ML-r²SCAN with HSE06's shift predicts that amorphous Ti73Al27 oxynitride with 38% N (remark: a learned potential made the glass; this method failed a lab check) has a predicted Tauc gap of 3.2 eV.
ML-HSE06+D3 predicts that tetragonal HgSiSb2 [I-42d, #122] has a predicted band gap of 0.2 eV.
ML-r²SCAN, from the Fermi surface predicts that tetragonal ZnAlSc8Zr2 [I4_1/amd, #141] has a mean plasma frequency of 1.7 eV.
ML-r2SCAN predicts that tetragonal GaFeGe2 [P4/nmm, #129] has a shear modulus of 42 GPa.
an ML model of a dielectric-dependent hybrid with spin–orbit coupling predicts that β-AlGaO3/β-(AlxGa1−x)2O3 (x = 0.75) on β-Ga2O3(001) (remark: this method failed a lab check) has a hole barrier from the first layer into the second of 0.2 eV.
ML-r²SCAN+rVV10 with HSE06 band edges gives a substitutional oxygen impurity at the bismuth site in trigonal Bi2Ca2Se5 [P-3m1, #164] (remark: further charges may be stable) a transition level above valence band (0/-1) of 0.3 eV.
ML-r²SCAN+rVV10 gives the AgMg (110)/BaO (110) interface (remark: this method failed a lab check) a work of separation of 1.1 J/m².
ML-r2SCAN gives CaLaSi3 [Cmcm] a formation energy of -0.6 eV per atom.
ML-HSE06 gives rhombohedral AgAlCaSrF8 [R-3, #148] a predicted band gap of 5.4 eV.
ML-r²SCAN+rVV10 with HSE06 band edges predicts that C2/c Y2GeO5(10-1) on P63/mmc YCuO2(11-20) has a valence offset (film less substrate) of -2.1 eV.
ML-r²SCAN+rVV10 gives YSi2 (11-20) (P6/mmm) on Au (100) (Fm-3m) (remark: this method failed a lab check) a work of separation of 2.3 J/m².
ML-r2SCAN gives amorphous Sb89As11 oxide (remark: a learned potential made the glass) a formation energy of -1.8 eV/atom.
ML-r²SCAN+rVV10 predicts that orthorhombic Hg7H8KN3O4 [Imm2, #44] has a hole mass of 1.0 m_e.
an ML model of a calculation of effective masses (r²SCAN on HSE06's structure, without spin-orbit coupling) predicts that monoclinic LiK2AsO4 [P2_1, #4] has a mean hole mass of 12 mₑ.
ML-r2SCAN gives Zr3TiC4 [R-3m] a shear modulus of 173 GPa.
ML-r2SCAN gives monoclinic LiLaSe2 [P2_1/c, #14] a static dielectric constant of 18.